Machine-learning estimates, not calculations

ML-r2SCAN+rVV10 run on Fd-3m MgCu2 (100)/Pm-3m VIr3 (110) stack finished: W_sep = 3.88 J m-2
ML-r2SCAN+rVV10 run on Cmcm Fe3Al2Si4(010) on R-3m Pt2Te3(0001) finished: W_sep = 1.24 J m-2
ML-r2SCAN+rVV10 run on R-3c LaAlO3 (11-20)/F-43m SiC (110) stack finished: W_sep = 3.3 J m-2
ML-r2SCAN+rVV10 run on Fm-3m Au(100) on Pnma SrRuO3(010) finished: W_sep = 1.43 J m-2
ML-r2SCAN+rVV10 run on I4/m Ti5Te4 (110)/C2/m Ca3V2O8 (100) stack (remark: this method failed a lab check: work of separation) finished: W_sep = 0.96 J m-2
ML-r2SCAN+rVV10 run on P-3m1 TiTe2 (0001)/P-3m1 MgBe2N2 (10-11) stack (remark: this method failed a lab check: work of separation) finished: W_sep = 0.41 J m-2
ML-r2SCAN+rVV10 run on P6/mmm TaB2 (10-12)/P4_2/mnm TiO2 (100) stack (remark: this method failed a lab check: work of separation) finished: W_sep = 1.93 J m-2
ML-r2SCAN+rVV10 run on P6_3/mmc V2GaC (10-10)/P4_2/mnm GeO2 (110) stack (remark: this method failed a lab check: work of separation) finished: W_sep = 1.59 J m-2
ML-r2SCAN+rVV10 run on Im-3m Na (110)/Cmcm FeAl6 (100) stack finished: W_sep = 1.05 J m-2
ML-r2SCAN+rVV10 run on Pm-3m TbHg (110)/Pnma Co2Si (100) stack finished: W_sep = 3.51 J m-2
ML-r2SCAN+rVV10 run on Pd(111) on Mg-ended KMgF3(001) (cubic perovskite structure) (remark: this method failed a lab check: a work of adhesion's change between two substrates) finished: W_sep = 0.62 J m-2
ML-r2SCAN+rVV10 run on Pm-3m NbIr3 (110)/Pm-3m TbMg (100) stack finished: W_sep = 4.59 J m-2